Estimated by a model fitted to DFT

crystal	theory	remark	work of separation per unit area [J/m2]
ScRh₃(111) (Pm-3m)/Ti₃Al(10-10) (P6₃/mmc)	ML-predicted r2SCAN+rVV10	-	5.2
P-6m2 NbN(10-10) on C2/m Nb6C5(11-1)	ML-predicted r2SCAN+rVV10	-	2.59
P63/mmc Tb(10-10) on Pm-3m TmMg(110)	ML-predicted r2SCAN+rVV10	-	1.97
LaH₂(111) (Fm-3m)/BaSnO₃(100) (Pm-3m)	ML-predicted r2SCAN+rVV10	this method failed a lab check: work of separation	2.69
P-4m2 AlInP2(112) [zincblende (110)] on I-42d CdSnP2(110)	ML-predicted r2SCAN+rVV10	-	1.74
ScB₂(10-11) (P6/mmm)/SrGa₄(103) (I4/mmm)	ML-predicted r2SCAN+rVV10	-	1.83
Zr₃Te(110) (I-4)/Nb(110) (Im-3m)	ML-predicted r2SCAN+rVV10	-	3.81
Os(10-10) (P6₃/mmc)/GaAs(100) (F-43m)	ML-predicted r2SCAN+rVV10	this method failed a lab check: work of separation	3.04
ScAl₃(100) (Pm-3m)/Hf₂S(0001) (P6₃/mmc)	ML-predicted r2SCAN+rVV10	-	3.82
In(101) (I4/mmm)/TaRu(110) (P4/mmm)	ML-predicted r2SCAN+rVV10	-	2.94
CsPbF₃(100) (Pm-3m)/Cs₂TeBr₆(100) (Fm-3m)	ML-predicted r2SCAN+rVV10	-	0.22
SrMg(110) (Pm-3m)/PtAl(110) (P2₁3)	ML-predicted r2SCAN+rVV10	-	2.6